Estimates for ideal, clean interfaces

crystal & theory & remark & work of separation [J m-2] \\
\hline
MgO(100) (Fm-3m) covered by Co(10-11) (P63/mmc) & estimated r2SCAN+rVV10 & this method failed a lab check: work of separation & 0.9 \\
Fd-3m TiW(100) [bcc (100)] on Pmmn RuB2(001) & estimated r2SCAN+rVV10 & - & 4.5 \\
Tl2PtCl6(110) (Fm-3m) covered by TaGe2(10-10) (P6222) & estimated r2SCAN+rVV10 & this method failed a lab check: work of separation & 1.8 \\
Fm-3m Cu(111) on P21/m Pt6Si5(001) & estimated r2SCAN+rVV10 & - & 3.3 \\